Within ML-r2SCAN+rVV10, monoclinic MnInAgTe6Os4Se5 (space group Cm) is found to have a transverse sound velocity of 1.91 km s⁻¹.
NaCd12In (space group Ima2) was studied in ML-r2SCAN, where its transverse sound velocity equals 1.35 km s⁻¹.
Cr5In6P4C2 (space group Pm) was studied in ML-r2SCAN, where its transverse sound velocity equals 2.63 km s⁻¹.
Within ML-r2SCAN, trigonal ZrVP (space group P-31m) is found to have a transverse sound velocity of 4.05 km s⁻¹.
cubic LaMgAuAl (space group F-43m) was studied in ML-r2SCAN, where its transverse sound velocity equals 1.70 km s⁻¹.
tetragonal Ba2Ni4SbAsP2 (space group P-4m2) was studied in ML-r2SCAN, where its transverse sound velocity equals 2.41 km s⁻¹.
Mg6Sc8Ir5Pd4Au (space group R3m) was studied in ML-r2SCAN, where its transverse sound velocity equals 2.25 km s⁻¹.
tetragonal La3Si2 (space group P4/mbm) was studied in ML-r2SCAN, where its transverse sound velocity equals 2.44 km s⁻¹.
monoclinic La4AsFeS2 (space group P2/m) was studied in ML-r2SCAN+rVV10, where its transverse sound velocity equals 2.45 km s⁻¹.
cubic TaGaIrAl (space group F-43m) was studied in ML-r2SCAN, where its transverse sound velocity equals 2.08 km s⁻¹.
Within ML-r2SCAN, orthorhombic La2Fe3Re9Si4C3 (space group C2221) is found to have a transverse sound velocity of 2.95 km s⁻¹.
Within ML-r2SCAN+rVV10, Mn2Ta5S10 (space group C2221) is found to have a transverse sound velocity of 2.62 km s⁻¹.
Within ML-r2SCAN, monoclinic Sr2LaNi4Ga2 (space group C2/m) is found to have a transverse sound velocity of 1.96 km s⁻¹.
Sm2Mg6Mn3BiO18 (space group Immm) was studied in ML-r2SCAN+U, where its transverse sound velocity equals 4.06 km s⁻¹.
Within ML-r2SCAN, cubic LiFeCr4Se4S4 (space group F-43m) is found to have a transverse sound velocity of 2.74 km s⁻¹.
cubic CoNiRhGa (space group F-43m) was studied in ML-r2SCAN, where its transverse sound velocity equals 2.65 km s⁻¹.
rhombohedral Li7Sc7Co3Pt8 (space group R3m) was studied in ML-r2SCAN, where its transverse sound velocity equals 2.14 km s⁻¹.
Within ML-r2SCAN, tetragonal Ca2IrPd3O4 (space group P-4m2) is found to have a transverse sound velocity of 2.15 km s⁻¹.
Within ML-r2SCAN, orthorhombic ZnSnPdS4 (space group Imma) is found to have a transverse sound velocity of 2.49 km s⁻¹.
orthorhombic HfZr2As (space group Cmcm) was studied in ML-r2SCAN, where its transverse sound velocity equals 2.64 km s⁻¹.
Within ML-r2SCAN, tetragonal LaRhAgGe2 (space group P4/nmm) is found to have a transverse sound velocity of 2.32 km s⁻¹.
Within ML-r2SCAN+rVV10, In4SnSb2O (space group I-42m) is found to have a transverse sound velocity of 1.68 km s⁻¹.
Within ML-r2SCAN+U, monoclinic LaInWSe6 (space group Pc) is found to have a transverse sound velocity of 1.51 km s⁻¹.
Within ML-r2SCAN, trigonal KZn4As2N (space group P-3c1) is found to have a transverse sound velocity of 2.53 km s⁻¹.
tetragonal Ni2PdZn8 (space group P4/mmm) was studied in ML-r2SCAN, where its transverse sound velocity equals 2.18 km s⁻¹.
triclinic Ca2In2NiN (space group P-1) was studied in ML-r2SCAN, where its transverse sound velocity equals 2.37 km s⁻¹.
orthorhombic Y4ZrCo8Au3 (space group Fdd2) was studied in ML-r2SCAN, where its transverse sound velocity equals 2.07 km s⁻¹.
trigonal Ca6Cu6Sn2Sb3As (space group P3m1) was studied in ML-r2SCAN, where its transverse sound velocity equals 2.72 km s⁻¹.
Within ML-r2SCAN, monoclinic La6Ga3Sn6Ir4Au (space group Cm) is found to have a transverse sound velocity of 2.00 km s⁻¹.
trigonal Cu2WAl (space group P-31m) was studied in ML-r2SCAN, where its transverse sound velocity equals 2.73 km s⁻¹.
Within ML-r2SCAN, tetragonal MnSPd6 (space group P4/mmm) is found to have a transverse sound velocity of 2.05 km s⁻¹.
Ba2Cu4AsP3 (space group P-4m2) was studied in ML-r2SCAN, where its transverse sound velocity equals 2.61 km s⁻¹.